Surrogate-model predictions

* monoclinic HfO2 (P21/c), vacancy-O pair (V_{Hf}–O_{i}): estimated hybrid DFT (HSE06) E_b (positive means attraction) for V_{Hf}′′′′ + O_{i}′′ → (V_{Hf}-O_{i})′′′′′′ -0.61 eV